# Learned estimates of DFT results for real and hypothetical materials (not first-principles results)

ML-r2SCAN+rVV10 run on a-Si0.79Sr0.21O0.4N0.93 (remark: a learned potential made the glass) finished: energy of formation ΔE_f = -1.71 eV per atom
ML-HSE06+SOC run on interface of InAs with In0.6875Ga0.3125As0.625Sb0.375 on In0.6875Ga0.3125P(001) (remark: this method failed a lab check) finished: conduction band offset E_c(In0.6875Ga0.3125As0.625Sb0.375) − E_c(InAs) = 0.31 eV
ML-r2SCAN with hybrid band edges run on Ti0.8Si0.2O1.71N0.19/Ge interface (remark: a learned potential made the glass; this method failed a lab check) finished: conduction band offset (Ti0.8Si0.2O1.71N0.19 minus Ge) = 1.28 eV
ML-r2SCAN run on monoclinic MgAs2(1 1 -1) surface (space group C2/c) finished: E_vac − E_VBM = 4.62 eV